# Estimates from a network trained on simulations (not simulated directly)

crystal & symmetry & theory & unscreened plasma frequency [eV] \\
\hline
Au$_3$Y$_2$Ca & P4/mmm, #123 & ML-DFT (r2SCAN) & 5.21 \\
NiCo$_2$CdTi$_8$ & P4/mcc, #124 & ML-DFT (r2SCAN) & 2.19 \\
Fe$_2$TaB & Cmcm, #63 & ML-DFT (r2SCAN) & 2.26 \\
Ga$_3$Pd$_{12}$W & P4/mmm, #123 & ML-DFT (r2SCAN) & 2.72 \\